Machine-learning estimates, not calculations

According to surrogate r2SCAN+rVV10, the MnGa (001)/IrSi (010) interface has a work of separation W<sub>sep</sub> of 3.82 J m⁻².
According to surrogate r2SCAN+rVV10, the MnAs (10-11)/MgS (100) interface (remark: this method failed a lab check: work of separation) has a work of separation W<sub>sep</sub> of 0.54 J m⁻².
At the surrogate r2SCAN+rVV10 level, the Ge<sub>4</sub>As<sub>2</sub>Te<sub>7</sub> (0001)/GdVO<sub>4</sub> (100) interface shows a work of separation W<sub>sep</sub> of 0.31 J m⁻².
According to surrogate r2SCAN+rVV10, the LiBr (110)/YFeO<sub>3</sub> (100) interface has a work of separation W<sub>sep</sub> of 1.14 J m⁻².
According to surrogate r2SCAN+rVV10, the NaLuS<sub>2</sub> (0001)/Cu<sub>2</sub>ZnGeSe<sub>4</sub> (101) interface has a work of separation W<sub>sep</sub> of 0.43 J m⁻².
According to surrogate r2SCAN+rVV10, the Ti<sub>2</sub>AlN (0001)/YZn (110) interface has a work of separation W<sub>sep</sub> of 3.25 J m⁻².
According to surrogate r2SCAN+rVV10, P-3m1 ZrTe2(0001) on Fd-3m HfMo2(111) has a work of separation W<sub>sep</sub> of 1.98 J m⁻².
At the surrogate r2SCAN+rVV10 level, the LaZn<sub>5</sub> (0001)/tetragonal BaTiO<sub>3</sub> (100) interface (remark: this method failed a lab check: work of separation) shows a work of separation W<sub>sep</sub> of 1.7 J m⁻².
According to surrogate r2SCAN+rVV10, the Zr<sub>3</sub>O (0001)/SrCaGe (001) interface (remark: this method failed a lab check: work of separation) has a work of separation W<sub>sep</sub> of 1.72 J m⁻².
At the surrogate r2SCAN+rVV10 level, the LaMg<sub>3</sub> (111)/Sc<sub>3</sub>InN (111) interface shows a work of separation W<sub>sep</sub> of 2.11 J m⁻².
At the surrogate r2SCAN+rVV10 level, the Ta<sub>2</sub>Ni (101)/Cu (100) interface shows a work of separation W<sub>sep</sub> of 4.2 J m⁻².
At the surrogate r2SCAN+rVV10 level, the Be (10-10)/GaSe (0001) (P6<sub>3</sub>/mmc) interface (remark: this method failed a lab check: work of separation) shows a work of separation W<sub>sep</sub> of 0.35 J m⁻².